Estimates, from a fitted model

Columns: ML-estimated hardness [GPa]; ML-estimated atomic volume [Å³]; ML-estimated formation enthalpy [eV/atom]; ML-estimated bulk modulus K [gigapascals]; ML-estimated characteristic Debye temperature [kelvins]
CrTaSe4 is 2.85, 21, -0.80, 45.6, 210
CrFeB2 is 14.2, 8.4, -0.39, 248, 796
Cr6.3La0.7Se8 is 3.27, 19.6, -0.84, 65, 254
Y0.05Gd0.95Ni0.72Bi1.91 (P4/nmm) is 1.89, 25, -0.62, 70, 179
Ti0.57V0.43C is 33.4, 9.8, -0.79, 254, 886
HfPdTaTiVC5 is 16.9, 11.0, -0.60, 254, 508
PtSb0.5472Ge0.0228Bi1.35 is 4.79, 24, -0.36, 117, 199
V5NiB2 is 17.1, 11.0, -0.53, 229, 659
Mn0.9Zn0.1AgO4 is 2.35, 13.9, -0.87, 36.1, 237
ErGe6Pt6 is 6.1, 16.7, -0.60, 171, 234
As0.92S0.08 is 1.97, 23, -0.01, 29.8, 229
Ti0.2Al0.8N is 19.9, 10.5, -1.64, 189, 846
Zr2Ga6Si4Ba is 5.8, 19.0, -0.46, 83, 376
La3In2Cl15 is 1.00, 26, -2.22, 31.3, 210
CuTiTa is 4.77, 15.7, -0.07, 153, 320
Pd0.98Ni0.02 is 0.72, 14.8, -0.01, 193, 277
Nb2C is 9.7, 13.9, -0.60, 236, 494
ScSiGe3 is 4.25, 18.2, -0.38, 91, 397
Ti0.7Zr0.3B2 is 25.4, 9.1, -1.08, 242, 1080
PdAs is 3.34, 16.8, -0.40, 120, 240
Ge3Pb7H3NO16 is 2.59, 15.3, -1.30, 40.6, 212
Rh0.6696Ir0.2604Te2 is 3.57, 23, -0.41, 101, 234
HfNbTaTiSeC5 is 19.0, 12.0, -0.80, 214, 535
Co1.69Cr0.31FeGe is 5.9, 11.9, -0.22, 198, 406